Surrogate-model predictions

Compound, Theory, Remark, Work of separation [J/m²]
P42/mnm V8N(110) on P-4m2 AlGaAs2(100) [zincblende (110)], ML-predicted r2SCAN+rVV10, this method failed a lab check: work of separation, 2.7
RbLaS2(0001) (R-3m)/magnesium hydride (110) (P4_2/mnm) interface, ML-predicted r2SCAN+rVV10, -, 0.22